an ML model of a learned potential predicts that Si0.59Sc0.32La0.09O1.18N0.41 glass has a mass density ρm of 3.39 g/cc.

an ML model of a learned potential gives a-Ta₀.₅₂Si₀.₄₈O₁.₄₂₇N₀.₅₅₅ a mass density ρm of 5.25 g/cc.

an ML model of a learned potential gives Ga26Ge44Se11S19 glass (at.%) a mass density ρm of 4.42 g/cc.

an ML model of a learned potential gives Ga14Ge10As31Te37Se8 glass (at.%) a mass density ρm of 5.05 g/cc.

an ML model of a learned potential gives amorphous Si81Sc19 oxynitride with 29% N a mass density ρm of 2.73 g/cc.

an ML model of a learned potential predicts that GeO2–TiO2 glass (70 mol% GeO2, 30 mol% TiO2) has a mass density ρm of 3.44 g/cc.

an ML model of a learned potential gives Al2O3–SiO2 glass (70.9 mol% Al2O3, 29.1 mol% SiO2) a mass density ρm of 2.82 g/cc.

an ML model of a learned potential gives amorphous Ge14As11Te75 a mass density ρm of 5.40 g/cc.

an ML model of a learned potential predicts that amorphous Sb14S65Se21 has a mass density ρm of 3.19 g/cc.

an ML model of a learned potential gives Si0.61Ti0.19La0.2O1.07N0.55 glass a mass density ρm of 3.79 g/cc.

an ML model of a learned potential gives SiO2–SrO–MgO glass (68 mol% SiO2, 19 mol% SrO, 13 mol% MgO) a mass density ρm of 2.80 g/cc.

an ML model of a learned potential gives Si0.56Al0.32Ta0.12O1.58N0.22 glass a mass density ρm of 3.19 g/cc.

an ML model of a learned potential predicts that amorphous Ge26Sb13Si9Se41S11 has a mass density ρm of 4.22 g/cc.

an ML model of a learned potential gives Si0.69Mg0.22La0.09O0.94N0.53 glass a mass density ρm of 3.17 g/cc.

an ML model of a learned potential predicts that Sb9Se76S15 glass (at.%) has a mass density ρm of 4.08 g/cc.

an ML model of a learned potential predicts that amorphous Al56Si44 oxynitride with 38% N has a mass density ρm of 2.85 g/cc.

an ML model of a learned potential predicts that Al13Ge35Te8Se44 glass (at.%) has a mass density ρm of 4.52 g/cc.

an ML model of a learned potential predicts that Si0.77La0.23O1.47N0.28 glass has a mass density ρm of 3.43 g/cc.

an ML model of a learned potential predicts that Sb13Se87 glass (at.%) has a mass density ρm of 4.49 g/cc.

an ML model of a learned potential gives amorphous Si59Al30Ti11 oxynitride with 11% N a mass density ρm of 2.55 g/cc.

an ML model of a learned potential gives Ge26Sb24Se50 glass (at.%) a mass density ρm of 4.95 g/cc.

an ML model of a learned potential predicts that Ge41Si4Sb7Te37Se11 glass (at.%) has a mass density ρm of 5.15 g/cc.

an ML model of a learned potential predicts that Si0.79Sc0.18Ta0.03O1.24N0.46 glass has a mass density ρm of 2.90 g/cc.

an ML model of a learned potential gives La2O3–Al2O3–SrO glass (58.3 mol% La2O3, 26.9 mol% Al2O3, 14.8 mol% SrO) a mass density ρm of 5.23 g/cc.